In place of calculations or measurements, all entries below give a machine-learned model's estimate of what the named method would yield. Some random noise has been added.

The predicted interface segregation energy (lowest-energy interface site minus semiconductor bulk site) for substitutional S located at the SiGe(100)/ErSi boundary (remark: an idealized interface), using ML-predicted r2SCAN, is -5.3 eV.
When a Se vacancy defect paired with an Au-for-Zn substitution in zinc selenide is treated with ML-predicted HSE06, the binding energy (positive if they attract) (between neutral defects) is 3.4 eV.
This section concerns the carbon-bismuth pair (C(i)–Bi(As)) in zinc blende BAs, whose binding energy (positive if they attract) (between neutral defects) in ML-predicted HSE06 is 0.6 eV.
Turning to a film of Re(0001) on zircon-type YVO₄(100) with Cl at 1/2 monolayer coverage at the interface (remark: not checked against measurements), the ML-predicted r2SCAN separation energy per unit area (after relaxation, impurity kept on the side that minimizes the energy) amounts to 0.02 J/m².
Modelling Au(111) on Pd-terminated delafossite-type PdCoO₂(0001) with an amount of N equivalent to 0.71 ML where the two meet (remark: not checked against measurements) with ML-predicted r2SCAN, one finds that the work of adhesion (energy per area to part the interface into relaxed surfaces, leaving the impurity where the energy is lower) is 0.1 J/m².
For reference, the ML-predicted r2SCAN interfacial work of separation (both surfaces relaxed, impurity retained by the one that binds it more strongly) for the Sn(100)/FeB-type TiSi(001) stack with O at 0.38 monolayer coverage between the layers (remark: not checked against measurements) is 0.7 J/m².
With exchange and correlation described by ML-predicted HSE06, the Eb (neutral defects, > 0 is attractive) for a complex of a Na dopant on a Si site and a La dopant on a Ge site in zinc blende Si0.5Ge0.5 (an ordered alloy) is 2.87 eV.
